Rough figures, taken from calculations and perturbed at random

- beta-gallium oxide, Li(Ga)–Be(Ga) center: approximate HSE complex binding energy (energy cost of separating the pair) for Fermi energy at the conduction band edge -0.84 eV
- 4H-silicon carbide, Cl(C)–As(Si) center: approximate HSE (remark: As_Si–Cl_C(+4) may not be converged) complex binding energy (energy cost of separating the pair) for (As(Si)-Cl(C))[4+] formed from As(Si)[+] + Cl(C)[3+] -2.04 eV
- alpha-quartz SiO2 [P3221], C on Si's site next to interstitial Li: approximate HSE (remark: C_Si–Li_i can rearrange into a lower defect) complex binding energy (energy cost of separating the pair) for neutral pair from neutral constituents 1.84 eV
- monoclinic hafnium oxide [P21/c, monoclinic], In(Hf)–C(O) center: approximate HSE complex binding energy (energy cost of separating the pair) for (C(O)-In(Hf))[3+] formed from C(O)[4+] + In(Hf)[−] 0.97 eV